ML-r2SCAN+rVV10 with HSE06 band edges predicts that a film of Ti2AlN(0001) on RbMnF3(111) (remark: this method failed a lab check) has a Φ_Bn of 2.49 eV.